Estimates, from a fitted model

For each compound: ML-estimated fundamental band gap [eV]; ML-estimated Debye temperature [K]; ML-estimated highest phonon frequency [cm⁻¹]; ML-estimated static dielectric constant
HoAgTe0.8S1.2 = 1.78 204 279 15.9
CdSe0.24S0.76 = 2.21 207 291 8.9
triclinic Ca2Ta1.92Nb0.08O7 (P-1) = 4.13 469 920 36.1
cubic CdTl0.1InCu0.9S3 (F-43m) = 1.78 235 333 10.9
Al0.71Ga1.29O3 (C2/m) = 5.41 643 815 10.3
LaB(VO4)2 = 3.26 403 1172 10.9
Ga1.72Sb0.28Se0.3 = 0.81 239 220 23.8
In2AlAs3 = 1.16 277 354 13.0
K3Ta2SbS11 = 2.13 197 473 10.6
Ag4TeS5 = 1.29 193 314 16.6
Ga4Hg5Te4S7 = 1.75 171 373 14.6
TiBr2.85Cl0.15 = 1.56 153 308 6.6
Sr3Nd(AsO4)3 = 4.92 395 892 11.6
NbCu3S2Se2 = 2.27 267 411 6.7
MnAgBiSe3O7 = 2.60 263 741 13.3
GdCuTe6As2 = 0.46 169 220 23.7
Cu1.66Ag0.34ZnSnSe4 = 0.99 238 241 12.3
Li2Zn3Sn2S8 = 2.87 291 413 8.5
Na2BaW2O8 = 4.51 292 930 9.3
Sr3V3P4Mo2O9 = 0.43 404 742 16.0
Y3SnTiS7 = 1.19 313 401 25.7
orthorhombic Cu3Bi6S10Br (Pnma) = 0.75 200 307 42.7
AgSrBrO = 2.78 202 439 10.1
MgMo0.8W0.2O4 = 4.45 404 991 7.4